Surrogate-model predictions

According to ML-predicted DFT-HSE06, W_i migration in 4H-silicon carbide [P63mc] (q=+2) has a migration barrier of 2.87 eV. According to ML-predicted DFT-HSE06, C_i migration in ordered zinc-blende SiGe [F-43m] (q=-2) has a migration barrier of 0.84 eV. According to surrogate DFT-r2SCAN, Zr_i migration in wurtzite beryllium oxide [P63mc] (q=+4) has a migration barrier of 2.8 eV. According to ML-predicted DFT-r2SCAN, In_i migration in zircon-type ZrSiO4 [I41/amd] (q=+1) has a migration barrier of 0.18 eV. According to ML-DFT-HSE06, Ti_i migration in zinc-blende cadmium telluride [F-43m] (q=+1) has a migration barrier of 0.8 eV. At the ML-predicted DFT-r2SCAN level, W_i migration in zinc-blende gallium arsenide [F-43m] (q=+2) shows a migration barrier of 1.37 eV. At the ML-predicted DFT-r2SCAN level, Ge_i migration in bixbyite indium(III) oxide [Ia-3] (q=+4) shows a migration barrier of 1.55 eV. According to ML-predicted DFT-HSE06, Fe migration by the vacancy mechanism in ZnTe [F-43m] (zinc-blende, on Zn's site, paired with a vacancy of Zn, charge -3) has a migration barrier of 1.25 eV. At the ML-DFT-r2SCAN level, Ba_i migration in anatase titanium dioxide [I41/amd] (q=+2) shows a migration barrier of 1.13 eV. According to ML-DFT-r2SCAN, Ru migration by the interstitial mechanism in InP [F-43m] (zinc-blende, charge +2) has a migration barrier of 1.37 eV. At the ML-predicted DFT-r2SCAN level, Pd_i migration in fluorite-type calcium fluoride [Fm-3m] (q=+1) shows a migration barrier of 1.68 eV. According to estimated DFT-r2SCAN, Al_i migration in orthorhombic disilicon dinitride oxide [Cmc21] (q=-1) has a migration barrier of 1.41 eV. At the estimated DFT-r2SCAN level, Pd_i migration in tetragonal zirconium dioxide [P42/nmc] (q=+2) shows a migration barrier of 1.99 eV. At the ML-predicted DFT-HSE06 level, Sb_i migration in rhombohedral yttrium oxyfluoride [R-3m] (q=-1) shows a migration barrier of 1.18 eV. According to ML-DFT-r2SCAN, Fe migration by the interstitial mechanism in GeO2 [P3121] (α-quartz, charge +1) has a migration barrier of 0.21 eV. According to ML-DFT-r2SCAN, Cr migration by the interstitial mechanism in BN [P63/mmc] (hexagonal, charge +1) has a migration barrier of 0.32 eV. According to surrogate DFT-r2SCAN, Cr migration by the interstitial mechanism in LaAlO3 [R-3c] (rhombohedral, charge 0) has a migration barrier of 1.52 eV. At the surrogate DFT-r2SCAN level, vacancy-assisted diffusion of substitutional chromium on silicon sites in diamond-cubic silicon [Fd-3m] (q=+1) shows a migration barrier of 1.47 eV. According to surrogate DFT-r2SCAN, F migration by the interstitial mechanism in SrTiO3 [I4/mcm] (tetragonal, charge -1) has a migration barrier of 1.02 eV. At the ML-predicted DFT-HSE06 level, vacancy-assisted diffusion of substitutional zirconium on carbon sites in diamond-cubic carbon [Fd-3m] (q=-2) shows a migration barrier of 9.27 eV. At the estimated DFT-HSE06 level, W_i migration in bixbyite yttria [Ia-3] (q=+3) shows a migration barrier of 2.38 eV. At the ML-estimated DFT-r2SCAN level, Ta migration by the interstitial mechanism in Al2O3 [C2/m] (θ-phase, charge +2) shows a migration barrier of 1.42 eV.